| Formula | Symmetry | System | Method | Remark | Result |
|---|---|---|---|---|---|
| WAl | #74 | - | ML-DFT-r2SCAN | - | transverse acoustic velocity 3.21 km s⁻¹ |
| SrPb4(PO4)6 | #173 | - | ML-DFT-r2SCAN | - | in-plane electron effective mass m*ab 1.03 mₑ |
| YAlSe3 | #11 | Al-on-Se antisite defect (AlSe) | ML-DFT-HSE06 | further charges may be stable | charge-state transition level (0/-) under the CBM 0.43 eV |
| Ca2Pt2AgMg3 | Cm | - | ML-DFT-r2SCAN | - | ε2 at 2 eV excluding the intraband (Drude) term 10.1 |